The following values are all machine-learning estimates of the named functional's results, rather than calculations or measurements. Some random noise has been added.

With the ML-predicted r2SCAN functional, the dopant segregation energy for substitutional Sb at the interface that Si(110) forms with Na (remark: an idealized interface) works out to -1.7 eV.
The ML-predicted HSE06 data give the pairwise binding energy for a pair of adjacent defects in SiGe (F-43m) comprising the Sc_Si substitutional defect and Pd at a site normally held by Ge (remark: all defects neutral) as 1.7 eV.
Within the ML-predicted r2SCAN approximation, the work of separation (relaxed separated slabs minus the joined interface, per unit area, with the impurity on its preferred side) for an overlayer of Pb(111) on rock salt-type NaCl(110) with an amount of S equivalent to 1.10 ML at the buried interface (remark: not checked against measurements) takes the value 0.1 J/m².
This section concerns the Pt(111)/rhenium trioxide-type ReO3(110) interface after the addition of B at 12.6 atoms per nm² (remark: this method has passed no lab check, and failed one on pairs that react), whose relaxed adhesion energy (work per area to split the interface, minimized over which surface keeps the impurity) in ML-predicted r2SCAN+rVV10 is 1.7 J/m².
Next is a single Mo atom replacing Sn immediately neighbouring a single Ta atom replacing Sn in rutile SnO2 (remark: all defects neutral), where ML-predicted HSE06 puts the pair binding energy at 1.72 eV.
Density functional theory with ML-predicted r2SCAN puts the relaxed film-substrate work of separation for the interface between Mg(0001) and bixbyite-type Sc2O3(110) containing O at 1.13 monolayer coverage (remark: not checked against measurements) at 1.67 J/m2.
For the interface between In(101) and ScB2(10-11) (aluminium diboride structure) containing F at an areal density of 9.6 nm^-2 (remark: this method has passed no lab check, and failed one on pairs that react), we find the ML-predicted r2SCAN+rVV10 film-substrate work of separation (including relaxation, with the impurity remaining on the surface where it is more stable) to be about 0.47 J/m².
As for the Ta(110)/TiN(001) (rock salt structure) boundary decorated with S at 0.17 monolayer coverage (remark: not checked against measurements), the relaxed work of separation (cost per unit area of detaching the film, with the impurity on the more favourable face) with ML-predicted r2SCAN comes out at about 0.74 J/m2.
In the ML-predicted HSE06 description of vanadium substituting for W adjacent to B at an interstitial site in WSe2 (P63/mmc), the pair stabilization energy (energy saved by combining two neutral defects into a neutral complex) is 1.34 eV.
The bulk-to-interface segregation energy that ML-predicted r2SCAN assigns to H at an interstitial site at the plane of contact between CuGa2 and Si(111) (remark: an idealized interface) is about -0.5 eV.
If you need the defect-pair binding energy for the 1NN complex of the Mo_i defect with the vanadium interstitial in Al2O3 (C2/m) (remark: all defects neutral), ML-predicted HSE06 gives 2.37 eV.
Our ML-predicted r2SCAN estimate of the segregation energy per atom (most stable interface position minus a position inside the semiconductor) for a single Cr interstitial sitting between the Os film and the Si(111) surface (remark: an idealized interface) is about -2.61 eV.
Method: ML-predicted HSE06; property: binding energy; structure: a defect pair in monolayer MoTe2 with one C atom in place of a host Mo atom next to substitutional Sb on the Mo site (remark: all defects neutral); value: 1.5 eV.
